Estimates for ideal, clean interfaces

We ran ML-estimated r²SCAN+rVV10 on Pbca PdS2(001) on Pnnm FeAs2(010) and found that its ideal work of separation is 0.49 J m-2.
We ran ML-estimated r²SCAN+rVV10 on tetragonal Hf$_3$Te$_2$(001)/cubic AgBr(100) (remark: this method failed a lab check: work of separation) and found that its ideal work of separation is 0.38 J m-2.
When γ′-Cu$_3$Al(100)/orthorhombic Ag$_2$BaSnS$_4$(100) is calculated with ML-estimated r²SCAN+rVV10 (remark: this method failed a lab check: work of separation), the ideal work of separation is 1.14 J m-2.
We ran ML-estimated r²SCAN+rVV10 on the Re(0001)/SnO(001) interface (remark: this method failed a lab check: a work of adhesion's change between two substrates) and found that its ideal work of separation is 1.62 J m-2.